Machine-learning estimates, not calculations

Formula & Theory & Remark & Ideal work of separation [J/m2] \\
\hline
Sb2Te(0001) on ZrSe2(0001) & estimated r²SCAN+rVV10 & this method failed a lab check: work of separation & 0.28 \\
Ir(110) on Co2MnSi(211) & estimated r²SCAN+rVV10 & - & 5.57 \\
Pm-3m TmTl(110) on Pn-3m Cu2O(110) & estimated r²SCAN+rVV10 & this method failed a lab check: work of separation & 3.19 \\
LaRu2(110) on Ta2C(01-11) & estimated r²SCAN+rVV10 & - & 3.99 \\
SnF3(100) on PbBrF(001) & estimated r²SCAN+rVV10 & - & 0.32 \\
Pm-3m PdCu3(110) on Fm-3m Cu(100) & estimated r²SCAN+rVV10 & - & 3.53 \\
cubic ZrO2(111) on PbS(111) & estimated r²SCAN+rVV10 & - & 0.33 \\
Pm-3m TbMg(100) on R-3m KSmS2(10-14) & estimated r²SCAN+rVV10 & this method failed a lab check: work of separation & 1.38 \\